Machine-learning estimates for real and hypothetical materials:

AlCoGaO4 in P41 / ML-r2SCAN+U / elastic tensor component C13 165 GPa
TaCr2 on AlN(0001) / ML-r2SCAN with HSE06 band edges (remark: this method failed a lab check) / hole injection barrier 2.9 eV